Estimates for ideal, clean interfaces

crystal, functional, remark, work of separation per unit area [J/m2]
Pt(100) on top of ScSi(001), ML-estimated r2SCAN+rVV10, -, 4.91
HfSi(210) on top of WC(112̄0), ML-estimated r2SCAN+rVV10, -, 3.87
Pnma NiSi(011) on C2/c BiVO4(110), ML-estimated r2SCAN+rVV10, this method failed a lab check: work of separation, 1.33
Pm-3m ZrIr3(100) on I4/mmm TiAl3(112), ML-estimated r2SCAN+rVV10, -, 5.19
Fm-3m YSb(100) on Fm-3m KCl(100), ML-estimated r2SCAN+rVV10, this method failed a lab check: work of separation, 0.54
Re(101̄0) on top of Sr₃V₂O₈(011̄2), ML-estimated r2SCAN+rVV10, this method failed a lab check: work of separation, 1.05
P212121 Ag2SiO3(001) on Fm-3m BaS(100), ML-estimated r2SCAN+rVV10, -, 1.25
ZrSiSe(001) on top of SiO₂(001) (P4₁2₁2), ML-estimated r2SCAN+rVV10, this method failed a lab check: work of separation, 0.98